ML-r2SCAN+rVV10 predicts that a stack of two LaRhS₄ monolayers (remark: this method failed a lab check) has a work of separation W_sep of 0.421 J m⁻².

ML-r2SCAN meta-GGA gives NbFe₂Rh₉ in P4/mmm an ωp of 4.52 eV.

ML-r2SCAN meta-GGA predicts that amorphous 27.3Al₂O₃-24.2La₂O₃-31.8SiO₂-16.7PbO (mol%) (remark: a learned potential made the glass) has a static dielectric constant of 13.9.

ML-HSE06 hybrid DFT predicts that Rb₂Y₂Te₃Se in P3m1 has a predicted band gap of 1.93 eV.

ML-r2SCAN meta-GGA gives CuGa₇Te₅ in Cmcm an ωp of 2.03 eV.

ML-r2SCAN meta-GGA predicts that Ni₅Zn₂Ga₅ in C2/m has an ωp of 5.18 eV.

ML-r2SCAN meta-GGA gives a dilute Ga dopant in Cu (copper) an E_sol relative to the pure solute element of -0.45 eV.

ML-r2SCAN meta-GGA predicts that amorphous Si₀.₉₈La₀.₀₂O₁.₁₄₄N₀.₅₆₄ (remark: a learned potential made the glass) has an energy of formation (E_form) of -2.21 eV atom⁻¹.

ML-r2SCAN meta-GGA predicts that Hg₁₃Se₇S₆ in P6₃ has a predicted band gap of 0.00 eV.

ML-r2SCAN meta-GGA gives Sc₆GaFe₄N₇ in P1 a predicted band gap of 0.00 eV.

ML-r2SCAN+U+rVV10 gives LiCo₂O₄ in C2/c a bulk elastic modulus of 140 GPa.

ML-HSE06 hybrid DFT gives the (110) surface of Ge2SeS6 in C2/c (from the bulk band edges) an ionization potential (IP) of 6.49 eV.

ML-r2SCAN and HSE06 predicts that PbCaCuO3 in C2/m has an εs of 19.2.

ML-r2SCAN+rVV10 predicts that LiOH·H₂O in Pbca has a CBM effective mass of 0.55 m_e.

ML-r2SCAN+rVV10 gives amorphous 68.9SnO₂-21.9ZnO-9.3In₂O₃ (mol%) (remark: a learned potential made the glass) a Young modulus of 120 GPa.

ML-r2SCAN meta-GGA predicts that amorphous Si58Al29Y13 oxide (remark: a learned potential made the glass) has an energy of formation (E_form) of -3.08 eV atom⁻¹.